ML-r2SCAN predicts that Rb2Y2NpTaTiO12 (space group #4) has a bulk elastic modulus of 80 GPa.

ML-r2SCAN predicts that manganese metal (space group #225) has a bulk elastic modulus of 78 GPa.

ML-r2SCAN gives Mn2Co4ZnAl (space group #123) a bulk elastic modulus of 174 GPa.

ML-r2SCAN predicts that Mg6IrPd2 (space group #164) has a bulk elastic modulus of 78 GPa.

ML-r2SCAN gives Ba3Pd4As4 (space group #47) a bulk elastic modulus of 73 GPa.

ML-r2SCAN gives GdSn2In2 (space group #164) a bulk elastic modulus of 50.9 GPa.

ML-r2SCAN predicts that Ag6InGa5 (space group #12) has a bulk elastic modulus of 79 GPa.

ML-r2SCAN predicts that V4InC2S (space group #65) has a bulk elastic modulus of 162 GPa.

ML-r2SCAN gives Cs9Rb3Mn4Ag2F27 (space group #2) a bulk elastic modulus of 28.0 GPa.

ML-PBEsol predicts that In4V3Ga16 (space group #123) has a bulk elastic modulus of 80 GPa.

ML-r2SCAN+U gives Ba2HfWO6 (space group #225) a bulk elastic modulus of 179 GPa.

ML-r2SCAN+U predicts that Y2Cr2O7 (space group #12) has a bulk elastic modulus of 135 GPa.

ML-r2SCAN+rVV10 predicts that ordered In3Te4.5S0.5P3 (space group #67) has a bulk elastic modulus of 26.7 GPa.

ML-r2SCAN+rVV10 gives ErCuPb (space group #12) a bulk elastic modulus of 78 GPa.

ML-r2SCAN gives Rh2GeAs (space group #26) a bulk elastic modulus of 176 GPa.

ML-r2SCAN gives Y2Zr4C3N3 (space group #11) a bulk elastic modulus of 213 GPa.

ML-r2SCAN predicts that La2Mg2Ir (space group #15) has a bulk elastic modulus of 45.6 GPa.

ML-r2SCAN+rVV10 predicts that TbEr2Nb12Se24 (space group Immm) has a bulk elastic modulus of 69 GPa.

ML-r2SCAN predicts that SnV11S16 (space group P2/m) has a bulk elastic modulus of 66 GPa.

ML-r2SCAN predicts that Ru5Rh (space group #189) has a bulk elastic modulus of 337 GPa.

ML-r2SCAN gives Pr3OAs (space group #12) a bulk elastic modulus of 66 GPa.

ML-r2SCAN predicts that Sc15Ti6Al2V3Zn (space group Fmm2) has a bulk elastic modulus of 72 GPa.

ML-r2SCAN+rVV10 gives La8P3Se4S (space group #166) a bulk elastic modulus of 77 GPa.

ML-r2SCAN+U predicts that Cs3AcCu2O6 (space group Pnma) has a bulk elastic modulus of 38.7 GPa.